Estimates for ideal, clean interfaces

Calculations on the AlInP2 (100) (P-4m2) [zincblende (110)]/CuAlS2 (101) (I-42d) interface with estimated r²SCAN+rVV10 yield an ideal work of separation (W_sep) of 1.11 J/m^2.
Calculations on the MoB2 (10-11) (R-3m)/NaMgAs (101) (P4/nmm) interface with estimated r²SCAN+rVV10 (remark: this method failed a lab check: work of separation) yield an ideal work of separation (W_sep) of 1.5 J/m^2.